Values estimated by a neural network for real and hypothetical materials.

Calculations on the (211) facet of YCo₂Al₈ (Pbam, #55) with ML-r2SCAN+rVV10 yield a surface formation energy of 1.73 J m⁻².